formula  symmetry  system  functional  remark  result
amorphous In70Si19W7Mo4 oxide  -  -  ML-r2SCAN+rVV10  a learned potential made the glass  density 6.1 g/cm³
CsTlCoCl4  P21/m  -  ML-r2SCAN+U+rVV10  -  hole mass 4 m_e
orthorhombic Cs3 S3 Sb1  Pmc2₁, #26  point defect Vac_S (q = 0), under sulfur-rich conditions  ML-r2SCAN+rVV10  -  formation energy 2.3 eV
triclinic K1 O3 V1  P-1, #2  -  ML-r2SCAN  -  mean lattice thermal conductivity with one isotope of each element at 300 K by the Boltzmann equation in r2SCAN 1.0 W/(m K)
tetragonal C7 Ti1 Yb1 Zr4  P4mm, #99  (100) face  ML-r2SCAN  -  surface energy 1.8 J/m²
orthorhombic Br10 C3 F11 I3 K2  Cmm2, #35  -  ML-r2SCAN+rVV10  -  hole mass 2.9 m_e
1L-PdSe₂ in contact with Ru(0001)  -  -  ML-r2SCAN+rVV10  -  unrelaxed work of separation 3.4 J/m²
orthorhombic O20 P6 V3  C222₁, #20  -  ML-HSE06  -  estimated band gap 1.6 eV
hexagonal Ti  P6₃/mmc, #194  isolated Rh solute atom  ML-r2SCAN  -  heat of solution from its element -0.9 eV
Mn5NiRh4  P321  (10-10) surface  an ML model of the study of adsorption in HSE06+D4 (starting from r2SCAN's structures)  -  adsorption energy of N by HSE06+D4 -0.9 eV
orthorhombic Cu2 Sr1  Imma, #74  -  ML-r2SCAN  -  plasma frequency 4.1 eV
monoclinic Ca2 Cr1 O4  P2₁/c, #14  -  ML-r2SCAN+U and HSE06  -  electronic permittivity 3.6
monoclinic Br2 Cl4 Hf1 Tl2  C2/m, #12  -  ML-HSE06  -  estimated band gap 4.5 eV
Ba2BeAs2  Pmmn  -  ML-r2SCAN  -  electronic permittivity by r2SCAN 9
TaRu deposited on Si(001), with segregated Hf  -  -  ML-r2SCAN  -  interface energy -0.1 J/m²
AlₓGa₁₋ₓN (x = 0.5625)/InₓGa₁₋ₓN (x = 0.125) heterojunction, coherently strained to (10−10)-oriented ZnO  -  -  ML-HSE06 with spin–orbit coupling  this method failed a lab check  electron barrier from the first layer into the second -0.8 eV